# Values estimated by a neural network for real and hypothetical materials (not simulated directly)

ML-r2SCAN predicts that orthorhombic BiCs10H4Sb in Cmmm, orthorhombic has an electronic permittivity of 4.96.